Throughout this document, values are a machine-learned model's estimates of what the named functional would produce, not calculations or measurements. Some random noise has been added.

The surrogate r2SCAN+rVV10 data give the work of separation for the Cd (0001)/B-ended ScB$_2$ (11$\bar{2}$1) (aluminium diboride structure) boundary decorated with 8.4e14 C atoms per square centimetre (remark: this method has passed no lab check, and failed one on pairs that react) as 0.4 J/m2.
The interfacial work of separation that surrogate r2SCAN+rVV10 assigns to the interface between Au (001) and ZnF$_2$ (110) (rutile structure) containing Mg at 1/3 monolayer coverage (remark: this method failed a lab check: a work of adhesion's change between two substrates) is 0.92 J/m2.
Q: What is the surrogate r2SCAN+rVV10 relaxed work of separation (impurity left on the energetically preferred surface) for a film of NiAl (110) on N-ended TaN (11$\bar{2}$1) (ε-TaN structure) with 12.9 atoms of B per square nanometre at the interface (remark: this method has passed no lab check, and failed one on pairs that react)? A: 3.4 J/m2.
For the relaxed work of separation (impurity left on the energetically preferred surface) of the Cu (111)-on-Pd$_2$Si (0001) (Fe2P structure) interface carrying B at 0.29 monolayer coverage (remark: not checked against measurements), surrogate r²SCAN yields 2.90 J/m2.
For the interfacial work of separation for a layer of Os (0001) on a substrate of VB (111) (CrB structure) with 4.8e14 atoms/cm² of H sandwiched between them (remark: not checked against measurements), the surrogate r²SCAN value is 3.84 J/m2.
The table lists the surrogate r2SCAN+rVV10 interfacial work of separation (both surfaces relaxed, impurity retained by the one that binds it more strongly) for YTaO$_4$ (010) (M′-fergusonite structure) coated with TiN (001), with N at a coverage of 0.11 ML at the boundary (remark: this method failed a lab check: a work of adhesion's change between two substrates) as 1.0 J/m2.
As for an interface holding C at a coverage of 0.20 ML between Pd (001) and Si$_3$N$_4$ (0001) (β-silicon nitride structure) (remark: not checked against measurements), the relaxed separation energy per unit area with surrogate r²SCAN comes out at 1.6 J/m2.
Going by surrogate r²SCAN, the relaxed work of adhesion for the Ir (001)/Ta$_2$O$_5$ (110) (B-type pentoxide structure) junction incorporating O at a dose of 4.1e14 cm^-2 (remark: not checked against measurements) should be 0.4 J/m2.
Within the surrogate r²SCAN approximation, the separation energy per unit area (after relaxation, impurity kept on the side that minimizes the energy) for the Cu (111)/MgF$_2$ (110) (rutile structure) junction incorporating an amount of Al equivalent to 0.36 ML (remark: not checked against measurements) takes the value 0.7 J/m2.
For reference, the surrogate r2SCAN+rVV10 relaxed adhesion energy (work per area to split the interface, minimized over which surface keeps the impurity) for Y$_2$Si$_2$O$_7$ (110) (thortveitite structure) covered first with 7.6 atoms of Al per square nanometre and then with Mo (110) (remark: this method failed a lab check: a work of adhesion's change between two substrates) is 1.34 J/m2.
The surrogate r²SCAN relaxed work of separation (impurity left on the energetically preferred surface) for TiN (001) bonded to Zr-ended ZrB$_2$ (0001) (aluminium diboride structure) with Cl at an areal density of 6.7 nm^-2 in between (remark: not checked against measurements) is 0.21 J/m2.
Within the surrogate r²SCAN approximation, the film-substrate work of separation (including relaxation, with the impurity remaining on the surface where it is more stable) for Ir (001) on Li$_2$SiO$_3$ (100) (lithium metasilicate structure) with 4.0e14 N atoms per square centimetre where the two meet (remark: not checked against measurements) takes the value 0.2 J/m2.
With exchange and correlation described by surrogate r²SCAN, the relaxed film-substrate work of separation for Pd (001) in contact with Sr-ended SrSnO$_3$ (010) (orthorhombic perovskite structure) across an interface containing a sheet density of 1.2e15 Ti atoms per cm² (remark: not checked against measurements) is about 2.18 J/m2.
Surrogate r²SCAN puts the separation energy per unit area (after relaxation, impurity kept on the side that minimizes the energy) for Ru (0001) on Sr-ended SrSnO$_3$ (010) (orthorhombic perovskite structure) with 12.3 atoms of Cr per square nanometre trapped beneath the film (remark: not checked against measurements) at 1.48 J/m2.
For the relaxed work of separation (impurity left on the energetically preferred surface) for Sn (100)/Sc-ended ScB$_2$ (0001) (aluminium diboride structure) with 10.8 B atoms per square nanometre between film and substrate (remark: not checked against measurements), the surrogate r²SCAN value is 1.3 J/m2.
[surrogate r²SCAN] The work of separation (relaxed separated slabs minus the joined interface, per unit area, with the impurity on its preferred side) for the Pd (001)/BaO-ended BaTiO$_3$ (001) (cubic perovskite structure) interface with 12.6 atoms of Mn per square nanometre (remark: not checked against measurements) is about 1.36 J/m2.
In this work, the relaxed separation work (lower of the values for leaving the impurity on the film or on the substrate) for the Sb (0001)/Ta$_2$O$_5$ (100) (B-type pentoxide structure) junction incorporating an amount of O equivalent to 1.29 ML (remark: this method failed a lab check: a work of adhesion's change between two substrates) at the surrogate r2SCAN+rVV10 level is 0.4 J/m2.
Here the work of separation after relaxation for an interface holding B at an areal density of 5.7 nm^-2 between In (101) and TiSi-ended Ti$_5$Si$_3$ (10$\bar{1}$1) (Mn5Si3 structure) (remark: this method has passed no lab check, and failed one on pairs that react) is given by surrogate r2SCAN+rVV10 as 1.6 J/m2.
